Surrogate-model predictions

P6/mmm LaZn5(11-21) on Pnma SrCaSi(100) | ML-estimated r2SCAN+rVV10 (remark: this method failed a lab check: work of separation) | work of separation 1.42 J/m²
CrB-type TaB(010)/monoclinic Y2Si2O7(010) interface | ML-estimated r2SCAN+rVV10 (remark: this method failed a lab check: work of separation) | work of separation 2.16 J/m²
cubic Lu2Ti2O7(100)/SiO2(001) [P4_12_12] interface | ML-estimated r2SCAN+rVV10 | work of separation 2.34 J/m²
cubic V3Ge(100)/monoclinic HgCdO2(100) interface | ML-estimated r2SCAN+rVV10 (remark: this method failed a lab check: work of separation) | work of separation 3.94 J/m²